Surrogate-model predictions

c-BN, complex of a C atom occupying a B site and Li substituting for B; ML-HSE06; binding energy at E_F = the conduction band's bottom: 0.59 eV
zinc-blende SiGe, nearest-neighbor pair of a vacant germanium site and a tin atom occupying a silicon site, an ordered alloy; surrogate HSE06; binding energy of the complex formed via Sn_Si(0) + v_Ge(-1) → Sn_Si–v_Ge(-1): 1.2 eV
HfSiO4 in I41/amd, nearest-neighbor pair of a copper interstitial and a Cl_O substitution; estimated HSE06; binding energy for Cl_O(+1) + Cu_i(+1) → Cl_O–Cu_i(+2): 0.02 eV
4H-SiC, vacancy-assisted Fe on C sites (with V_C) carrying total charge +1; ML-r2SCAN; energy barrier for diffusion (excluding formation): 4.04 eV
NiSi, As substituting Ni and migrating via a Ni vacancy, orthorhombic; estimated r2SCAN; migration energy: 2.29 eV
rutile GeO2 in P42/mnm, Zn replacing a Ge atom next to a Ni_i interstitial; ML-HSE06 (remark: shallow levels aren't counted); ε(+2/+1) − E_V: 0.07 eV
alpha-Al2O3, nearest-neighbor pair of interstitial O and C at an O site; ML-predicted HSE06 (remark: shallow levels aren't counted); +2/+1 ionization level above the VBM: 3.01 eV
Si2N2O in Cmc21, Sn migration by the interstitial mechanism, orthorhombic, charge 0; ML-r2SCAN; kinetic barrier to long-range diffusion: 0.85 eV
silicon, Al_Si-Sc_Si complex; ML-estimated HSE06 (remark: shallow levels aren't counted); transition level above valence band (+1/0): 0.11 eV
wurtzite AlN, nearest-neighbour pair of Ti substituting for Al and the P-on-Al substitution; surrogate HSE06 (remark: shallow levels aren't counted); energy of the +2/+1 transition below the conduction band bottom: 2.04 eV
zinc-blende InP, complex of an Al atom occupying an In site and Ta substituting for In; ML-HSE06 (remark: shallow levels aren't counted); E_C − ε(+2/+1): 0.38 eV
monoclinic ZrO2, nearest-neighbour configuration of Nb substituting for Zr and a single S atom replacing O; ML-predicted HSE06 (remark: shallow levels aren't counted); +5/+3 transition level relative to the CBM (downward): 3.93 eV
zinc-blende GaAs, gallium atom occupying an arsenic site paired with scandium on the gallium site; ML-HSE06 (remark: shallow levels aren't counted); 0/-1 charge-state transition energy above the VBM: 0.58 eV
alpha-SnO in P4/nmm, complex of C in place of one O atom and Na on the Sn site; ML-HSE06; binding energy (positive if they attract) (C_O(+4) + Na_Sn(-1) → C_O–Na_Sn(+3)): 1.66 eV
tetragonal rutile SnO2, aluminum replacing a tin atom next to scandium substituting for tin; ML-estimated HSE06; charge-conserving binding energy for Al_Sn(0) + Sc_Sn(0) → Al_Sn–Sc_Sn(0): 0.79 eV
monoclinic HfO2 in P21/c, In_Hf-C_i complex; ML-estimated HSE06 (remark: shallow levels aren't counted); transition level above valence band (0/-1): 3.39 eV
Ga2O3 in C2/m, N_int^+5, β-phase; ML-r2SCAN; long-range migration barrier: 1.67 eV
ZnTe, interstitial Mn atoms in the +3 charge state, zinc-blende; ML-estimated r2SCAN; migration barrier: 0.84 eV
germanium, Ba_Ge–V_Ge pair [+2]; estimated HSE06; hopping barrier for long-range diffusion: 2.16 eV
cubic diamond (C), interstitial C and an extra F atom between lattice sites side by side; ML-estimated HSE06; binding energy of the complex formed via C_i(+1) + F_i(-1) → C_i–F_i(0): 2.85 eV
tetragonal SrTiO3 in I4/mcm, Mg on Ti's site next to P on O's site; ML-estimated HSE06 (remark: shallow levels aren't counted); (-1/-3) level measured from the valence band maximum: 2.31 eV
α-quartz SiO2 in P3221, first-neighbour pair formed by the P-on-O substitution and a single Na interstitial; estimated HSE06 (remark: shallow levels aren't counted); ε(+2/+1) referenced to the valence band edge: 1.65 eV
wurtzite GaN, substitutional Cl on the N sublattice next to a missing Ga atom; surrogate HSE06; Fermi-level-dependent binding energy at mid-gap: 3.85 eV
MgO in Fm-3m, Se migration by the vacancy mechanism, rock-salt, on O's site, paired with a vacancy of O, charge +2; ML-predicted r2SCAN; migration energy: 2.72 eV